# Approximate values from a learned model for materials that may not exist

At the ML-DFT-r2SCAN level, a (10-2)-oriented Zn2Ta8Sc2Zr10N19 surface (Pm, #6) shows a surface energy per unit area of 1.9 J m⁻².

At the ML-DFT-HSE06 level, a-Se0.68Ge0.28Sb0.04 (remark: a learned potential made the glass) shows an estimated electronic band gap ignoring tail states of 2.3 eV.

At the ML-r²SCAN with HSE06 band edges level, Nb3Ir on Ge(111) (remark: this method failed a lab check) shows an n-type barrier height of 0.5 eV.

According to ML-r²SCAN+rVV10, the (001) surface of AuScTe3 (P222) has a surface energy per unit area of 0.2 J m⁻².